Calculated results with some random noise added

We ran approximate hybrid DFT (HSE06) on F replacing O paired with La replacing Hf in ferroelectric orthorhombic hafnium oxide and found that its E<sub>bind</sub> for F<sub>O</sub><sup>-</sup> + La<sub>Hf</sub><sup>-</sup> ⇌ (F<sub>O</sub>–La<sub>Hf</sub>)<sup>2-</sup> (> 0 is attractive) is 0.63 eV.

We ran approximate DFT (r2SCAN) on migration of the Si interstitial in wurtzite gallium nitride (q=+4) (remark: In r2SCAN another form that isn't compact lies up to 0.1 eV below the one that the barrier counts from) and found that its migration barrier in the (0 0 1) plane is 2.04 eV.